Properties predicted by machine learning for materials that may not exist (not simulated directly).

NaMgBO3 (P63/mmc) | ML-DFT-r2SCAN | static k value: 7.1
Ac11O15N (P3112) | ML-DFT-r2SCAN | static k value: 22.6
Bi<sub>2</sub>Ca<sub>2</sub>Sr<sub>2</sub>Te (#139) | ML-r²SCAN and r²SCAN+rVV10 | static k value: 27.3
LiBaAgGeS4 (P-421m) | ML-r²SCAN and r²SCAN+rVV10 | static k value: 9.6
ReAl<sub>2</sub>K<sub>3</sub>N<sub>2</sub>O<sub>13</sub> (#1) | ML-r²SCAN0 | static k value: 5.20
Sr2SmInSe5 (Cmc21) | ML-r²SCAN and r²SCAN+rVV10 | static k value: 14.8
Ca<sub>2</sub>SiO<sub>4</sub> (#62) | ML-DFT-r2SCAN | static k value: 7.5
Mo<sub>2</sub>Cr<sub>2</sub>Nd<sub>2</sub>O<sub>15</sub> (#194) | ML-r²SCAN0 | static k value: 7.2
SrCdO₄ (P1̄) | ML-r²SCAN and HSE06 | static k value: 9.5
AlCd<sub>2</sub>AgTe<sub>4</sub> (#82) | ML-r²SCAN and r²SCAN+rVV10 | static k value: 10.1
Zn<sub>4</sub>CaSi<sub>5</sub>As<sub>10</sub> (#82) | ML-r²SCANh | static k value: 13.6
Cu<sub>2</sub>BeMnGeTe<sub>3</sub>Se<sub>2</sub> (#5) | ML-DFT-r2SCAN | static k value: 13.1